Estimates for ideal, clean interfaces

1. cubic HfO₂(111) on Pb₃O₄(110): ML-predicted r²SCAN+rVV10 work per unit area to separate the interface into two free surfaces 0.7 J/m^2
2. ZrSe₃(001) on NdGaO₃(110): ML-predicted r²SCAN+rVV10 work per unit area to separate the interface into two free surfaces 0.44 J/m^2
3. Ni₃Sn₄(001) on NbB₂(10-11): ML-predicted r²SCAN+rVV10 work per unit area to separate the interface into two free surfaces 2.17 J/m^2
4. LaP(100) on KNdS₂(10-14): ML-predicted r²SCAN+rVV10 work per unit area to separate the interface into two free surfaces 1.11 J/m^2
5. PtTe(0001) on Al(111): ML-predicted r²SCAN+rVV10 work per unit area to separate the interface into two free surfaces 0.83 J/m^2
6. ScRh₃(100) on CaO(100): ML-predicted r²SCAN+rVV10 (remark: this method failed a lab check: work of separation) work per unit area to separate the interface into two free surfaces 1.17 J/m^2
7. La₄Ti₃O₁₂(10-14) on hexagonal GaN(11-20): ML-predicted r²SCAN+rVV10 work per unit area to separate the interface into two free surfaces 1.7 J/m^2
8. Ba₂PdF₆(100) on FeGa₃(001): ML-predicted r²SCAN+rVV10 work per unit area to separate the interface into two free surfaces 0.94 J/m^2
9. Ag₂ZnSnS₄(001) on SrTiO₃(100): ML-predicted r²SCAN+rVV10 work per unit area to separate the interface into two free surfaces 0.84 J/m^2
10. ZrRu(110) on GaP(110): ML-predicted r²SCAN+rVV10 (remark: this method failed a lab check: work of separation) work per unit area to separate the interface into two free surfaces 2.86 J/m^2
11. CsHgF₃(100) on Ag₂GeO₃(001): ML-predicted r²SCAN+rVV10 work per unit area to separate the interface into two free surfaces 1.19 J/m^2
12. Fddd RuAl2(111) on P63mc ZnO(10-10): ML-predicted r²SCAN+rVV10 work per unit area to separate the interface into two free surfaces 2.34 J/m^2